Output of a DFT surrogate for real and hypothetical materials (not simulated directly):

crystal  symmetry  method  plasma energy [eV]
Sc₂MnSnPt₃Au  P1̄, no. 2  ML-r²SCAN  3.24
Mn-Co-Al compound MnCo₂Al₃  P4/mmm, no. 123  ML-r²SCAN  3.61
Ba₅TiCu₅Pd₈Au  P1̄, no. 2  ML-r²SCAN  2.36
copper platinum oxide (Cu₂Pt₇O₁₈)  P1̄, no. 2  ML-r²SCAN  0.90
TaRu5Al6  Cmmm  ML-r²SCAN  4.49
Sr2Ag6PdPt  P-6m2  ML-r²SCAN  4.64
Al-Fe-Co-Ni compound Al₆Fe₅Co₂₀Ni₉  P6̄m2, no. 187  ML-r²SCAN  4.28
Hf-Ni-Au compound Hf₃Ni₂Au₃  P6̄2m, no. 189  ML-r²SCAN  3.55